All results below come from a machine-learned surrogate that estimates what the named method would give; none is a calculation or measurement. Some random noise has been added.

Q: What is the ML-predicted HSE06 binding energy for neutral defects (> 0 is attractive) for a vacancy of P next to As on Ga's site in zinc-blende GaP (F-43m)? A: 3.1 eV.
For Sr on Ga's site next to interstitial Cu in zinc-blende GaAs (F-43m), the binding energy (> 0 is attractive) for neutral pair from neutral constituents at the ML-predicted HSE06 level of theory is 1.8 eV.
Note that the ML-predicted HSE06 total binding energy (fully separated minus clustered, neutral charge states throughout) for a vacancy with three Zn and one B on neighbouring lattice sites in Si-I is 5.6 eV.
For the pairing energy (neutral defects, positive if bound) of the Ru-Cu pair (Ruᵢ–Cuᵢ) in zinc-blende SiGe (F4̄3m, ordered alloy phase), ML-predicted HSE06 yields about 0.50 eV.
The E_b (positive means attraction) for neutral pair from neutral constituents for a F_i-W_Ti pair in rutile (TiO2), according to ML-predicted HSE06, is about 1.9 eV.
Using ML-predicted r2SCAN, we find that the segregation energy per atom (most stable interface position minus a position inside the semiconductor) for the N_Si substitutional defect located at the SiGe (110)/thallium boundary (remark: an idealized interface) is -1.6 eV.
For a system consisting of Hf substituting for Si next to Y substituting for Ge in zinc blende Si0.5Ge0.5 (ordered alloy phase), the ML-predicted HSE06 binding energy E_b (isolated defects minus complex) for neutral pair from neutral constituents is 2.3 eV.
Based on ML-predicted HSE06, the binding energy for neutral pair from neutral constituents (> 0 is attractive) for the Ti-Sb pair (Ti_{i}–Sb_{Sn}) in α-stannous oxide (P4/nmm) is estimated at about 1.13 eV.
Question: For diamond-cubic Ge (Fd-3m) containing a single Cu interstitial attached to a vacancy decorated with four S on adjacent substitutional sites, what is the interstitial detachment energy (cost of moving the added interstitial far from the cluster, all species neutral) in ML-predicted HSE06? Answer: about 1.3 eV.
Within the ML-predicted r2SCAN approximation, the work of separation (relaxed separated slabs minus the joined interface, per unit area, with the impurity on its preferred side) for a layer of titanium aluminide (101) on a substrate of beryllium aluminate (101) with Cl at a dose of 3.5e14 cm^-2 sandwiched between them (remark: not checked against measurements) takes the value 0.20 J/m^2.
